Estimated by a model fitted to DFT

With ML-r²SCAN+rVV10, we obtain for Fm-3m GdSb(100) on I4/mcm Nb5Si3(100) a work of interfacial separation of 2.56 J/m^2.